Values estimated by a neural network (not calculations)

With ML-DFT-r2SCAN, we obtain for Sr$_2$Zr$_7$O$_{16}$ in R$\bar{3}$ a static dielectric constant of 19.9. With ML-DFT-HSE06, we obtain for TeS$_2$ in Ima2 a static dielectric constant of 11.9. With ML-r2SCAN and r2SCAN+rVV10, we obtain for FrAlTe2 in C2/c a static dielectric constant of 7.9. Calculations on C10H8Cl2AuN2 in Pban with ML-r2SCAN+rVV10 and HSE06 yield a static dielectric constant of 4.43. Calculations on Pb2Bi2Se5 in P-3m1 with ML-r2SCAN and r2SCAN+rVV10 yield a static dielectric constant of 88. Calculations on Ag$_2$BeSiO$_4$ in I$\bar{4}$2m with ML-DFT-r2SCAN yield a static dielectric constant of 9.6. Calculations on NaH2AsO4·2H2O in P212121 with ML-DFT-r2SCAN yield a static dielectric constant of 5.11. With ML-r2SCAN+U, with HSE06's ε∞, we obtain for Sc$_2$FeGaO$_6$ in P1 a static dielectric constant of 18.4. Calculations on Ba$_{24}$Bi$_{15}$PaO$_{64}$ in R3m with ML-r2SCAN+U, with HSE06's ε∞ yield a static dielectric constant of 17.1. With ML-DFT-r2SCAN, we obtain for Rb8Li8Mg7CoO16 in Cm a static dielectric constant of 10.2. With ML-r2SCAN+U and HSE06, we obtain for In2V2O7 in P-1 a static dielectric constant of 20.1. Calculations on LuBeInTe$_4$ in P2$_1$2$_1$2$_1$ with ML-r2SCAN and r2SCAN+rVV10 yield a static dielectric constant of 14.1. With ML-r2SCAN+U and HSE06, we obtain for NiWSiO$_6$ in Cc a static dielectric constant of 16.5. Calculations on FeSbS in P2$_1$/c with ML-DFT-r2SCAN yield a static dielectric constant of 34.0. Calculations on CuSc3O5 in Pmn21 with ML-DFT-r2SCAN yield a static dielectric constant of 17.7. With ML-r2SCAN+U and HSE06, we obtain for CdFeF$_6$ in P$\bar{1}$ a static dielectric constant of 7.1. Calculations on HfCo$_8$Si$_3$Sn$_4$O$_{24}$ in P2 with ML-r2SCAN+U, with HSE06's ε∞ yield a static dielectric constant of 11.1. With ML-r2SCAN and HSE06, we obtain for KGdMgWO$_6$ in P2$_1$ a static dielectric constant of 15.8. Calculations on LaMg$_2$VN$_4$ in P3$_1$21 with ML-B3LYP yield a static dielectric constant of 18.4. Calculations on AgMg$_2$InSe$_4$ in I$\bar{4}$2m with ML-r2SCAN and r2SCAN+rVV10 yield a static dielectric constant of 8.0. Calculations on Ba4Sn3O10 in Cmce with ML-DFT-r2SCAN yield a static dielectric constant of 21.4. With ML-DFT-r2SCAN, we obtain for La$_4$LuGaAl$_2$O$_{12}$ in R$\bar{3}$ a static dielectric constant of 30.5. With ML-r2SCAN+U and HSE06, we obtain for KGdCoO$_3$ in Fmmm a static dielectric constant of 13.9. Calculations on Ac$_2$SbVO$_6$ in P2$_1$/c with ML-r2SCAN+U and HSE06 yield a static dielectric constant of 29.3. Calculations on La$_3$AgGeS$_7$ in P$\bar{3}$ with ML-DFT-r2SCAN yield a static dielectric constant of 16.8. Calculations on SrCrP$_2$O$_7$ in P2$_1$/c with ML-PBEsol+U yield a static dielectric constant of 7.6. Calculations on LiTlPtF$_6$ in P$\bar{3}$1c with ML-r2SCAN and HSE06 yield a static dielectric constant of 7.1. Calculations on NaAgSc2O4 in P2/m with ML-DFT-r2SCAN yield a static dielectric constant of 13.8. Calculations on SrLi$_4$Bi$_2$B$_4$O$_{13}$ in P2$_1$/c with ML-DFT-r2SCAN yield a static dielectric constant of 12.2. Calculations on Sr6Hg2GeTe2O15 in P-1 with ML-r2SCANh yield a static dielectric constant of 14.8. Calculations on Ca$_3$Nb$_2$Ge$_3$O$_{14}$ in C2 with ML-DFT-r2SCAN yield a static dielectric constant of 27.3. With ML-DFT-r2SCAN, we obtain for C$_8$H$_{16}$CoO$_{12}$ in P$\bar{1}$ a static dielectric constant of 4.88.